Estimates, from a fitted model

compound | ML-estimated θ_D [K]
NdW2SiC: 346
Yb2In8Pd: 192
Tl2Ir3 [P63/mmc]: 204
CaPd3: 264
CoPt2(BO4)2: 456
Cu2NiSi: 390
NiH10C5: 341
Ba2RhO4: 349
SrCr3Si3: 444
NaAl0.9Y0.1Si: 368
TaDyCd: 231
EuSnNi: 207
RhAl2Te: 294
ScInPd2: 269
Hf0.25Zr0.75P2S2 [I4/mmm]: 302
NiSn0.97Ge0.03: 309